Estimates for ideal, clean interfaces

| formula | method | work of separation [J/m2] |
|---|---|---|
| YNi₂(100) (Fd3̄m) grown on Co(110) (Fm3̄m) | ML-predicted r²SCAN+rVV10 | 3.63 |
| Ag(110) (Fm3̄m) grown on Hf(101̄1) (P6₃/mmc) | ML-predicted r²SCAN+rVV10 | 3.04 |